Task: estimate the ML-r²SCAN result for TiCuSnSi [P4/nmm, #129].
Answer: bulk modulus B 116 GPa